# Machine-learning estimates for materials that may not exist (not calculations)

ML-r2SCAN+rVV10 gives amorphous Lu49Fe26La25 oxide (remark: a learned potential made the glass) a formation energy E_f of -3.36 eV per atom. ML-r2SCAN meta-GGA gives Cs3Ga2F9 (space group P6_3/mmc, #194) (remark: without LO-TO splitting) a highest-frequency Γ mode without LO–TO splitting of 581 cm^-1. ML-r2SCAN+rVV10 predicts that Nd4Cd15S21 (space group P31m, #157) has a rigidity modulus of 16.9 GPa. ML-r2SCAN with HSE06 band edges gives TaPd3 on GaSb(110) (remark: this method failed a lab check) an electron Schottky barrier of 0.36 eV. ML-r2SCAN meta-GGA gives Ag2Al2Te3S (space group R3) a static k value of 9.3. ML-r2SCAN+rVV10 with HSE06 band edges gives 1L α-In2Se3 (octahedral indium down) in contact with cadmium(10-10) (remark: this method failed a lab check) an electron Schottky barrier of -0.53 eV. ML-r2SCAN+rVV10 predicts that Tl2YInBr6 (space group R3, #146) (remark: without LO-TO splitting) has a highest-frequency Γ mode without LO–TO splitting of 193 cm^-1. ML-r2SCAN+U+rVV10 gives IrZrVCl6 (space group C2/c, #15) a formation enthalpy of -1.55 eV per atom. ML-r2SCAN with HSE06 band edges predicts that Ga2AsP(001) contacted by yttrium antimonide (remark: this method failed a lab check) has an electron Schottky barrier of 1.04 eV. ML-r2SCAN meta-GGA predicts that amorphous B-Mg-Si-O (cation ratio B:Mg:Si = 57:29:14) (remark: a learned potential made the glass) has a static k value of 5.42. ML-r2SCAN+rVV10 gives amorphous C51Hf40Ca9 oxide (remark: a learned potential made the glass) a formation energy E_f of -2.97 eV per atom. ML-r2SCAN, quasi-harmonic to first order predicts that TiW3Fe8 (space group P3m1, #156) has a mean linear thermal expansion coefficient at 300 K from r2SCAN of 7.1 ppm/K. ML-r2SCAN meta-GGA predicts that Ta3MnAg6Mo4N2 (space group C2/m, #12) has a plasma energy ħω_p of 2.94 eV. ML-r2SCAN meta-GGA predicts that CaCuMg30O32 (space group P4/mmm, #123) has a predicted energy band gap of 1.04 eV. ML-r2SCAN meta-GGA predicts that the (100) MoNi14Ga surface (space group P4/mmm, #123) has a γ_surf of 2.39 J m-2. ML-r2SCAN meta-GGA predicts that Pt3Sb on top of a-HfO2, interfacial oxygen 4.5 nm⁻² (remark: a learned potential made the glass; this method failed a lab check) has an effective work function (EWF) of 5.68 eV. ML-r2SCAN meta-GGA predicts that UTiSi (space group P-62m) has a ρ(300 K) of 103 μΩ-cm. ML-r2SCAN+rVV10 gives bilayer SrPtCl4 (remark: this method failed a lab check) an interfacial work of separation of 0.254 J m-2. ML-HSE06 on a learned potential's paths predicts that migration of the Ti interstitial in sodium dititanate (Na2Ti2O5) (space group C2/m, #12) (ion charge: 2, path: the easiest) has a migration energy ΔEm of 1.23 eV. ML-r2SCAN+rVV10 predicts that KNaSb2O4 (space group C2, #5) has a rigidity modulus of 18.3 GPa. ML-HSE06 with spin–orbit coupling predicts that the Zn0.0625Mg0.9375S0.4375Se0.5625–GaAs0.875Sb0.125 heterointerface, pseudomorphic on In0.75Al0.25As(001) (remark: this method failed a lab check) has a band offset VBM(Zn0.0625Mg0.9375S0.4375Se0.5625) − VBM(GaAs0.875Sb0.125) of -2.07 eV. ML-r2SCAN meta-GGA predicts that Ta11Ti9Ga3Ge7C10 (space group Amm2, #38) has a ρ(300 K) of 37.6 μΩ-cm. ML-HSE06 with spin–orbit coupling gives AlAs0.3125Sb0.6875/Zn0.4375Cd0.4375Mg0.125Se on Ge(001) (remark: this method failed a lab check) a band offset CBM(Zn0.4375Cd0.4375Mg0.125Se) − CBM(AlAs0.3125Sb0.6875) of -0.43 eV. ML-r2SCAN meta-GGA predicts that beryllium telluride (110) contacted by ErAu has an interface energy per unit area of -0.43 J m-2.